This document contains no calculations or measurements, only machine-learned estimates of what each named method would give. Some random noise has been added.

Within estimated r2SCAN, the impurity-modified work of separation for a layer of Fe(110) on a substrate of Al-ended LiAlO2(101) (γ-LiAlO2 structure) with Mn at 3/4 monolayer coverage sandwiched between them (remark: not checked against measurements) comes to 1.7 J/m2.
With the estimated r2SCAN functional, the work of separation for Ba(110) on rock salt-type TiN(110) with 4.0 atoms/nm² of C between them (remark: not checked against measurements) works out to 2.4 J/m2.
Turning to the Cr(110)/rock salt-type VC(110) boundary decorated with 1.1e15 atoms/cm² of S (remark: this method has passed no lab check, and failed one on pairs that react), the estimated r2SCAN+rVV10 interfacial work of separation (both surfaces relaxed, impurity retained by the one that binds it more strongly) amounts to 1.3 J/m2.
What does estimated r2SCAN+rVV10 give for the separation energy per unit area (after relaxation, impurity kept on the side that minimizes the energy) of Ti(0001) on TiB(210) (FeB structure) with H at 0.19 monolayer coverage between them (remark: this method has passed no lab check, and failed one on pairs that react)? 4.21 J/m2.
The estimated r2SCAN functional places the relaxed separation work (lower of the values for leaving the impurity on the film or on the substrate) for the Sr(111)/TiAl-ended antiperovskite-type Ti3AlC(001) interface with 6.5e14 atoms/cm² of H (remark: not checked against measurements) at 1.05 J/m2.
Estimated r2SCAN+rVV10 | the Au(001)/V-ended aluminium diboride-type VB2(0001) stack with 2.2 atoms/nm² of C between the layers (remark: this method has passed no lab check, and failed one on pairs that react) | relaxed work of separation (cost per unit area of detaching the film, with the impurity on the more favourable face) | 3.5 J/m²
As for the Ag(001)/tungsten carbide-type TaN(10-10) boundary decorated with 6.5 atoms/nm² of H (remark: this method has passed no lab check, and failed one on pairs that react), the relaxed work of separation (impurity left on the energetically preferred surface) with estimated r2SCAN+rVV10 comes out at 0.9 J/m2.
The estimated r2SCAN data give the relaxed work of separation for Mo(110) on Sr-ended orthorhombic perovskite-type SrHfO3(101) with B at a dose of 1.2e15 cm^-2 trapped beneath the film (remark: not checked against measurements) as 1.6 J/m².
For the Ag(111)/scheelite-type CaMoO4(112) stack with C at an areal density of 8.1 nm^-2 between the layers (remark: this method failed a lab check: a work of adhesion's change between two substrates), the relaxed separation work (lower of the values for leaving the impurity on the film or on the substrate) at the estimated r2SCAN+rVV10 level of theory is 0.3 J/m².
Entry for Au(001) on CuAl2-type Ta2B(101) with N at 7.7 atoms per nm² where the two meet (remark: this method has passed no lab check, and failed one on pairs that react): estimated r2SCAN+rVV10 work of separation (relaxed separated slabs minus the joined interface, per unit area, with the impurity on its preferred side) = 1.6 J/m².
Evaluating the relaxed work of adhesion for In(101) on C49-type ZrSi2(001) with 6.4 C atoms per square nanometre between them (remark: not checked against measurements) with estimated r2SCAN gives 0.8 J/m².
Applied to Fe(110) deposited over O impurities at 1.4e15 cm⁻² on Co-ended CoSi(111) (FeSi structure) (remark: this method has passed no lab check, and failed one on pairs that react), estimated r2SCAN+rVV10 gives the separation energy per unit area (after relaxation, impurity kept on the side that minimizes the energy) as 1.5 J/m2.
Density functional theory with estimated r2SCAN+rVV10 puts the relaxed work of separation (impurity left on the energetically preferred surface) for the Bi(0001)-on-NiGe(011) (MnP structure) interface carrying S at a coverage of 1.25 ML (remark: this method has passed no lab check, and failed one on pairs that react) at 0.59 J/m2.
Q: What is the estimated r2SCAN+rVV10 relaxed work of separation for ZrN(001) (rock salt structure) covered first with 0.56 ML of Ti and then with CuZn(110) (remark: this method has passed no lab check, and failed one on pairs that react)? A: 4.0 J/m2.
Estimated r2SCAN+rVV10 puts the impurity-modified work of separation for the Sb(0001)/B-ended ScB2(11-21) (aluminium diboride structure) stack with Mn at a coverage of 2.00 ML between the layers (remark: this method has passed no lab check, and failed one on pairs that react) at about 2.1 J/m².
For a system consisting of an overlayer of Ir(111) on V-ended aluminium diboride-type VB2(0001) with C at 5.6 atoms per nm² at the buried interface (remark: this method has passed no lab check, and failed one on pairs that react), the estimated r2SCAN+rVV10 relaxed adhesion energy (work per area to split the interface, minimized over which surface keeps the impurity) is 5.0 J/m2.
